Machine-learning estimates, not calculations

Formula; Theory; Interfacial work of separation [J/m2]
Hf₂S(0001) (P6₃/mmc) with a CoSi(110) (P2₁3) overlayer; ML-r2SCAN+rVV10; 4.05